Output of a DFT surrogate for real and hypothetical materials (not first-principles results):

[ML-r²SCAN] Sc3PbSr in Pm-3m, #221: vibrational Helmholtz free energy at 600 K = -201 meV/atom
[ML-r²SCAN+U] BaCo3O6 in C2/m: vibrational Helmholtz free energy at 600 K = -18 meV/atom
[ML-r²SCAN] K2TaF7 (potassium fluorotantalate) in C2/c, #15: vibrational Helmholtz free energy at 600 K = -109 meV/atom
[ML-r²SCAN] MgHfS3 in C2/m, #12: vibrational Helmholtz free energy at 600 K = -122 meV/atom
[ML-r²SCAN] KO3 (potassium ozonide) in Imm2, #44: vibrational Helmholtz free energy at 600 K = -105 meV/atom
[ML-r²SCAN] BaNiO2(O2) in P-1, #2: vibrational Helmholtz free energy at 600 K = -69 meV/atom
[ML-r²SCAN] SrIr2Ge2 in I4/mmm, #139: vibrational Helmholtz free energy at 600 K = -167 meV/atom
[ML-r²SCAN] CaPdF6 in R-3, #148: vibrational Helmholtz free energy at 600 K = -88 meV/atom
[ML-r²SCAN] Rb3Cr11S18 in C2/m, #12: vibrational Helmholtz free energy at 600 K = -104 meV/atom
[ML-r²SCAN+rVV10] CsRbHfCl6 in Pa-3, #205: vibrational Helmholtz free energy at 600 K = -212 meV/atom
[ML-r²SCAN] Lu2WO6 in P212121: vibrational Helmholtz free energy at 600 K = -55 meV/atom
[ML-r²SCAN+U] FeZrSbO6 in P42nm, #102: vibrational Helmholtz free energy at 600 K = -33 meV/atom
[ML-r²SCAN] BaNd2ZnSe5 in I4/mcm, #140: vibrational Helmholtz free energy at 600 K = -212 meV/atom
[ML-r²SCAN] LiIn4PbW2N9 in P4mm, #99: vibrational Helmholtz free energy at 600 K = -69 meV/atom
[ML-r²SCAN] MgFe3O4 in Pm-3n, #223: vibrational Helmholtz free energy at 600 K = -55 meV/atom
[ML-r²SCAN+rVV10] Ba3AsP in P21/c, #14: vibrational Helmholtz free energy at 600 K = -238 meV/atom
[ML-r²SCAN+rVV10] Sr2SiSe2S2 in Ama2, #40: vibrational Helmholtz free energy at 600 K = -155 meV/atom
[ML-r²SCAN+rVV10] In3GaCo2Sb6 in Cmcm, #63: vibrational Helmholtz free energy at 600 K = -204 meV/atom
[ML-r²SCAN+U] CaMg2F6 in P-31m: vibrational Helmholtz free energy at 600 K = -64 meV/atom
[ML-r²SCAN] Cu3HgTe2Se2 in Pmmm: vibrational Helmholtz free energy at 600 K = -220 meV/atom
[ML-r²SCAN+rVV10] La7CoS14Br16 in P-4m2, #115: vibrational Helmholtz free energy at 600 K = -189 meV/atom
[ML-r²SCAN] In2IrN6 in P42/mnm, #136: vibrational Helmholtz free energy at 600 K = -32 meV/atom
[ML-r²SCAN] Mg2OSe in Pmmn, #59: vibrational Helmholtz free energy at 600 K = -80 meV/atom
[ML-r²SCAN+U] CaLaBiFeO6 in Pc, #7: vibrational Helmholtz free energy at 600 K = -89 meV/atom
[ML-r²SCAN] MgIn2GeN4 in I-42m, #121: vibrational Helmholtz free energy at 600 K = -35 meV/atom
[ML-r²SCAN+U] MnCO3 (manganese carbonate) in R-3c, #167: vibrational Helmholtz free energy at 600 K = 6 meV/atom
[ML-r²SCAN] CaRb6F12 in P1, #1: vibrational Helmholtz free energy at 600 K = -176 meV/atom
[ML-r²SCAN+rVV10] Mg3TeSeS in P-1, #2: vibrational Helmholtz free energy at 600 K = -145 meV/atom
[ML-r²SCAN] ErNiGa2 in P-3m1, #164: vibrational Helmholtz free energy at 600 K = -173 meV/atom
[ML-r²SCAN] Zn2ScNbO6 in R3, #146: vibrational Helmholtz free energy at 600 K = -55 meV/atom
[ML-r²SCAN] LaInCr4Se8 in F-43m: vibrational Helmholtz free energy at 600 K = -175 meV/atom
[ML-r²SCAN] CaSiO3 (calcium metasilicate) in P21/c, #14: vibrational Helmholtz free energy at 600 K = -10 meV/atom